Estimated by a model fitted to DFT

Crystal & Symmetry & Case & Method & Remark & Result \\
\hline
diamond cubic Si & Fd-3m & Pd on Si's site next to S on Si's site & estimated HSE06 & - & pairing energy for p-type limit, E_F = E_v (isolated defects minus complex) 0.83 eV \\
theta-Al2O3 & - & (H_i + Na_i) complex & ML-HSE06 & shallow levels aren't counted & (0/2+) CTL above the VBM 3.68 eV \\
ferroelectric orthorhombic HfO2 & - & (V_O + N_i) complex & ML-predicted HSE06 & - & pairing energy for V_O²⁺ + N_i⁻ -> (V_O–N_i)⁺ (isolated defects minus complex) 2.09 eV \\
2H-MoS2 & P63/mmc & As on Mo's site next to Re on Mo's site & surrogate HSE06 & - & pairing energy for As_Mo⁻ + Re_Mo⁺ -> (As_Mo–Re_Mo)⁰ (isolated defects minus complex) 0.43 eV \\
AlN & - & (W_Al + N_i) complex & estimated HSE06 & shallow levels aren't counted & (+/2+) CTL above the VBM 2.13 eV \\
monoclinic Ga2O3 & - & (Ag_Ga + Zn_Ga) complex & surrogate HSE06 & - & pairing energy for n-type limit, E_F = E_c (isolated defects minus complex) -0.7 eV \\
4H-SiC & - & V_C-mediated Mo_C diffusion, q = 0 & ML-r2SCAN & - & migration barrier 5.16 eV \\
anatase TiO2 & - & Mo_i diffusion, q = +6 & ML-r2SCAN & - & migration barrier 2.24 eV \\
ordered ferroelectric Hf0.5Zr0.5O2 & - & Ar_i diffusion, q = 0 & ML-r2SCAN & - & migration barrier 1.48 eV \\
InP & - & (Fe_In + Lu_In) complex & ML-HSE06 & - & pairing energy for n-type limit, E_F = E_c (isolated defects minus complex) 0.03 eV \\
ZrO2 & P21/c & Hf migration by the interstitial mechanism, monoclinic, charge 0 & ML-predicted r2SCAN & - & migration barrier 2.49 eV \\